* monoclinic Ni2SrBaS4O16 in Pm: ML-HSE06 estimated band gap Eg 5.6 eV